| formula | space group | case | functional | remark | result |
|---|---|---|---|---|---|
| hexagonal RuRb₂Si₃O₉ | P6₃/m | T = 300 K | ML-DFT-r2SCAN | - | four phonon percent of heat carrying phonons scattering 13.3 |
| rhombohedral Mg₃TeO₆ | R3̄ | Mg-site Eu, in the growth limit that most favours this defect | ML-r2SCAN with HSE06 band edges | further charges may be stable | formation energy with Fermi level at valence band top (charge +2) -2.20 eV |
| orthorhombic NaNF₆ | Cmcm | - | ML-DFT-r2SCAN | - | r2SCAN gap without the coupling 3.45 eV |
| tetragonal ordered SrRuSn₀.₅Ge₀.₅ | P4mm | - | ML-r2SCAN+rVV10 | - | lowest plasmon 13.1 eV |